Fm-3m BaF2(111) on C2/c NdNbO4(22-1), fit 2 by ML-r²SCAN+rVV10 with HSE06 band edges (remark: 4f levels left out) → valence band lineup (BaF$_2$ measured from NdNbO$_4$) -2.37 eV
MgTiO$_3$(01$\bar{1}$2)/RbNdS$_2$(10$\bar{1}$1) interface, coincidence cell 3 by ML-r²SCAN+rVV10 with HSE06 band edges (remark: 4f levels left out) → valence band lineup (MgTiO$_3$ measured from RbNdS$_2$) -1.86 eV
hexagonal MoTe$_2$(0001)/YVO$_4$(100) interface by ML-r²SCAN+rVV10 with HSE06 band edges → valence band lineup (MoTe$_2$ measured from YVO$_4$) 3.37 eV
Li$_2$PdO$_2$(001)/TiO$_2$(110) (P4$_2$/mnm) interface by ML-r²SCAN+rVV10 with HSE06 band edges → valence band lineup (Li$_2$PdO$_2$ measured from TiO$_2$) 1.61 eV
ZnSe(110)/Ba$_3$P$_2$O$_8$(0001) interface by ML-r²SCAN+rVV10 with HSE06 band edges → valence band lineup (ZnSe measured from Ba$_3$P$_2$O$_8$) -0.59 eV
LaYO$_3$(100)/YNiSb(110) interface, coincidence cell 3 by ML-r²SCAN+rVV10 with HSE06 band edges → valence band lineup (LaYO$_3$ measured from YNiSb) -3.61 eV
RbHgF$_3$(110)/Ca$_4$P$_2$O(110) interface by ML-r²SCAN+rVV10 with HSE06 band edges → valence band lineup (RbHgF$_3$ measured from Ca$_4$P$_2$O) -1.99 eV
ZnSnP$_2$(100)/monoclinic Al$_2$O$_3$(100) interface by ML-r²SCAN+rVV10 with HSE06 band edges → valence band lineup (ZnSnP$_2$ measured from Al$_2$O$_3$) 2.46 eV